Surrogate-model predictions

* L12 ScRh₃(100)/hexagonal AuSn(101̄0) stack: ML-r2SCAN+rVV10 ideal work of separation 2.81 J/m^2
* P-3m1 SrMg2N2(0001) on R-3m RbHoSe2(0001): ML-r2SCAN+rVV10 ideal work of separation 0.2 J/m^2